Estimates for ideal, clean interfaces

Formula; Method; Remark; Work of interfacial separation [J m-2]
film of wurtz-stannite Cu2MgSiSe4(010) on triclinic Bi4O7(010); surrogate r2SCAN+rVV10; -; 0.34
film of monoclinic barium bismuthate (10-1) on monoclinic titanium trisulfide (001); surrogate r2SCAN+rVV10; -; 0.59
P4/mmm CoPt(101) on I-42d CdGeAs2(110); surrogate r2SCAN+rVV10; this method failed a lab check: work of separation; 2.11
film of orthorhombic palladium monosilicide (101) on cubic barium selenide (100); surrogate r2SCAN+rVV10; this method failed a lab check: work of separation; 0.81